Crystal, Method, Grain-boundary segregation free energy ΔG_seg [eV]
Y impurity in HCP Co at T = 750 K, ML-r2SCAN, -1.36
Ni host with Bi solute at T = 500 K, ML-r2SCAN, -1.16
Ir host with Na solute at T = 850 K, ML-r2SCAN, -0.89
Al host with O solute at T = 400 K, ML-r2SCAN, -0.37
W in Ta at 400 K, ML-r2SCAN, -0.17
Ti host with Br solute at T = 850 K, ML-r2SCAN, -0.53
Al host with Mg solute at T = 550 K, ML-r2SCAN, -0.32
Tc in Cu at 800 K, ML-r2SCAN, -0.29
Ni host with C solute at T = 600 K, ML-r2SCAN, -0.81
Al host with Sc solute at T = 750 K, ML-r2SCAN, -0.36
Cu host with S solute at T = 400 K, ML-r2SCAN, -1.04
Mo host with B solute at T = 800 K, ML-r2SCAN, -2.91
Al host with Ta solute at T = 800 K, ML-r2SCAN, -0.31
O in Co at 700 K, ML-r2SCAN, -1.01
Ag host with Cl solute at T = 750 K, ML-r2SCAN, -0.48
W host with Li solute at T = 800 K, ML-r2SCAN, -0.81
Al host with B solute at T = 450 K, ML-r2SCAN, -0.86
Rh host with Pb solute at T = 550 K, ML-r2SCAN, -0.89
W host with Bi solute at T = 750 K, ML-r2SCAN, -2.32
Al host with C solute at T = 650 K, ML-r2SCAN, -0.47
Al host with Ta solute at T = 550 K, ML-r2SCAN, -0.32
Ni host with O solute at T = 800 K, ML-r2SCAN, -1.28
Zr in Ag at 900 K, ML-r2SCAN, -0.12
Cu host with Sb solute at T = 600 K, ML-r2SCAN, -0.73
Al host with Mn solute at T = 650 K, ML-r2SCAN, -0.09
Co in hcp Co at 900 K, ML-r2SCAN, -0.10
Pd in Rh at 750 K, ML-r2SCAN, -0.24
Au in Al at 400 K, ML-r2SCAN, -0.47
Rh host with C solute at T = 900 K, ML-r2SCAN, -0.72
Co host with Sc solute at T = 800 K, ML-r2SCAN, -0.77
Ni host with S solute at T = 550 K, ML-r2SCAN, -1.25
H in Pt at 550 K, ML-r2SCAN, -0.14